Estimated by a model fitted to DFT

- baddeleyite-type hafnium dioxide, Zr_Hf-Cu_Hf pair: estimated hybrid DFT (HSE06) association energy for Cu_Hf^{+1} + Zr_Hf^{0} ⇌ (Cu_Hf–Zr_Hf)^{+1} (positive = bound) 0.04 eV